Learned estimates of DFT results for possibly hypothetical materials (not first-principles results):

ML-HSE06 gives tetragonal Nb<sub>2</sub>CuBiO<sub>7</sub>F in P4/mmm an estimated band gap of 2.92 eV.

ML-HSE06 gives monoclinic PdBaSbTe<sub>3</sub> in C2/m an estimated band gap of 0.00 eV.

ML-HSE06 predicts that tetragonal BaSrS<sub>2</sub> in I4<sub>1</sub>/amd has an estimated band gap of 3.30 eV.

ML-HSE06 with spin-orbit coupling predicts that CsLiB2C14 in P-6m2 has an estimated band gap of 0.06 eV.

ML-HSE06 predicts that RbYSc4Si3O14 in Cmc21 has an estimated band gap of 6.19 eV.

ML-HSE06 predicts that Bi3InS6 in R3m has an estimated band gap of 1.39 eV.

ML-HSE06 gives orthorhombic Ag<sub>2</sub>O in P2<sub>1</sub>2<sub>1</sub>2<sub>1</sub> an estimated band gap of 0.26 eV.

ML-HSE06 gives CdHgSeS in Pmn21 an estimated band gap of 0.83 eV.

ML-HSE06 gives Ca7Cd4Sb4Te5 in R-3m an estimated band gap of 1.25 eV.

ML-HSE06 predicts that PbAl2O5 in Cmcm has an estimated band gap of 2.98 eV.

ML-HSE06 gives monoclinic Ge<sub>10</sub>S<sub>17</sub>F<sub>6</sub> in C2 an estimated band gap of 3.42 eV.

ML-HSE06 predicts that rhombohedral SrHg<sub>3</sub>N<sub>2</sub>F<sub>2</sub> in R3m has an estimated band gap of 1.64 eV.

ML-HSE06 gives orthorhombic Cu<sub>2</sub>PtMn in Pmm2 an estimated band gap of 0.00 eV.

ML-HSE06 gives triclinic AlGaMgTe<sub>3</sub>Se in P1 an estimated band gap of 2.43 eV.

ML-HSE06 gives monoclinic Am<sub>15</sub>AuO<sub>16</sub>F<sub>16</sub> in P2 an estimated band gap of 1.12 eV.

ML-HSE06 predicts that TiNb6Fe9SiGe3 in P4/nmm has an estimated band gap of 0.00 eV.

ML-HSE06 predicts that triclinic Al<sub>2</sub>ZnTe<sub>2</sub>Se<sub>2</sub> in P1 has an estimated band gap of 2.72 eV.

ML-DD-RSH-CAM with spin-orbit coupling predicts that rhombohedral HfGaSe<sub>3</sub> in R-3 has an estimated band gap of 1.29 eV.

ML-HSE06 predicts that EuMn2P2 in P63/mmc has an estimated band gap of 0.07 eV.

ML-HSE06 predicts that Mg3GeO5 in P42/mnm has an estimated band gap of 4.72 eV.

ML-HSE06 gives tetragonal Zr<sub>2</sub>Ba<sub>2</sub>H<sub>5</sub> in P4/mmm an estimated band gap of 0.00 eV.

ML-evGW0 predicts that Na3Li3As2 in P-3m1 has an estimated band gap of 1.82 eV.

ML-HSE06 gives cubic NiAt in F-43m an estimated band gap of 0.68 eV.

ML-HSE06 predicts that C6H14N4O8Se2 in Pmmn has an estimated band gap of 4.36 eV.